# Approximate values from a learned model for real and hypothetical materials

## P63/mmc Ti(0001) on R-3 CrGeTe3(0001)
ML-r2SCAN+rVV10 with HSE06 band edges results
remark: this method failed a lab check
n-type Schottky barrier height: 0.32 eV

## cubic BaMoO₃ (111) deposited on orthorhombic Cd₂GeAs₄ (001)
ML-r2SCAN+rVV10 with HSE06 band edges results
remark: this method failed a lab check
n-type Schottky barrier height: 0.56 eV

## orthorhombic BaPd (010) deposited on monoclinic AlNbO₄ (001)
ML-r2SCAN+rVV10 with HSE06 band edges results
remark: this method failed a lab check
n-type Schottky barrier height: 0.14 eV

## C2/m Ni3Sn4(001) on P63mc BeO(10-10)
ML-r2SCAN+rVV10 with HSE06 band edges results
remark: this method failed a lab check
n-type Schottky barrier height: 5.05 eV

## fcc Au (110) deposited on zircon-type YVO₄ (100)
ML-r2SCAN+rVV10 with HSE06 band edges results
remark: this method failed a lab check
n-type Schottky barrier height: 0.61 eV

## fcc Cu (100) deposited on tetragonal BaHfN₂ (001)
ML-r2SCAN+rVV10 with HSE06 band edges results
remark: this method failed a lab check
n-type Schottky barrier height: 1.03 eV

## NaCl-type HoAs (100) deposited on orthorhombic RuP₂ (101)
ML-r2SCAN+rVV10 with HSE06 band edges results
remark: this method failed a lab check; 4f levels left out
n-type Schottky barrier height: 0.42 eV

## hexagonal PtSn (101̄1) deposited on β-TeO₃ (0001)
ML-r2SCAN+rVV10 with HSE06 band edges results
remark: this method failed a lab check
n-type Schottky barrier height: -0.11 eV

## marcasite-type NiSb₂ (110) deposited on cubic ZnS (100)
ML-r2SCAN+rVV10 with HSE06 band edges results
remark: this method failed a lab check
n-type Schottky barrier height: 1.77 eV

## fcc Au (100) deposited on hexagonal CdSe (101̄0)
ML-r2SCAN+rVV10 with HSE06 band edges results
remark: this method failed a lab check
n-type Schottky barrier height: 0.34 eV

## cubic ScAl₃ (110) deposited on rock-salt LiF (100)
ML-r2SCAN+rVV10 with HSE06 band edges results
remark: this method failed a lab check
n-type Schottky barrier height: 4.31 eV

## marcasite-type NiSb₂ (101) deposited on cubic SrO (100)
ML-r2SCAN+rVV10 with HSE06 band edges results
remark: this method failed a lab check
n-type Schottky barrier height: 2.85 eV

## tetragonal MoSi₂ (001) deposited on tetragonal AgYTe₂ (001)
ML-r2SCAN+rVV10 with HSE06 band edges results
remark: this method failed a lab check
n-type Schottky barrier height: 0.58 eV

## orthorhombic perovskite SrRuO₃ (010) deposited on orthorhombic Sb₂S₃ (100)
ML-r2SCAN+rVV10 with HSE06 band edges results
remark: this method failed a lab check
n-type Schottky barrier height: 0.65 eV

## face-centered cubic Ag (111) deposited on hexagonal BaAgSb (0001)
ML-r2SCAN+rVV10 with HSE06 band edges results
remark: this method failed a lab check
n-type Schottky barrier height: 0.86 eV

## cubic ScAl₃ (100) deposited on cubic NaBr (100)
ML-r2SCAN+rVV10 with HSE06 band edges results
remark: this method failed a lab check
n-type Schottky barrier height: 1.17 eV

## hexagonal MoC (101̄0) deposited on orthorhombic AlGaN₂ (010) [wurtzite (10-10)]
ML-r2SCAN+rVV10 with HSE06 band edges results
remark: this method failed a lab check
n-type Schottky barrier height: 1.60 eV

## CsCl-type NdZn (111) deposited on rock-salt MgO (100)
ML-r2SCAN+rVV10 with HSE06 band edges results
remark: this method failed a lab check; 4f levels left out
n-type Schottky barrier height: 2.39 eV

## cubic ScSe (100) deposited on tetragonal Ba₂HfS₄ (110)
ML-r2SCAN+rVV10 with HSE06 band edges results
remark: this method failed a lab check
n-type Schottky barrier height: -0.54 eV

## tetragonal Nb₅Si₃ (101) deposited on tetragonal Ba₂SnO₄ (001)
ML-r2SCAN+rVV10 with HSE06 band edges results
remark: this method failed a lab check
n-type Schottky barrier height: 0.37 eV

## hexagonal MgB₂ (101̄1) deposited on rhombohedral LaAlO₃ (101̄4), fit 2
ML-r2SCAN+rVV10 with HSE06 band edges results
remark: this method failed a lab check
n-type Schottky barrier height: 0.95 eV

## P-6m2 MoC(10-10) on I-42d CuAlS2(101)
ML-r2SCAN+rVV10 with HSE06 band edges results
remark: this method failed a lab check
n-type Schottky barrier height: 1.80 eV

## Pnnm Zr2Se(010) on P3121 AlPO4(0001)
ML-r2SCAN+rVV10 with HSE06 band edges results
remark: this method failed a lab check
n-type Schottky barrier height: 2.45 eV

## cubic YPt₃ (100) deposited on tetragonal Ga₂AsP (100) [zincblende (110)]
ML-r2SCAN+rVV10 with HSE06 band edges results
remark: this method failed a lab check
n-type Schottky barrier height: 1.09 eV